Machine-learning estimates, not calculations

When cubic BaF<sub>2</sub> (110) covered by cubic K<sub>3</sub>OI (110) is calculated with ML-predicted r2SCAN+rVV10, the work per unit area to separate the interface into two free surfaces is 0.6 J m⁻².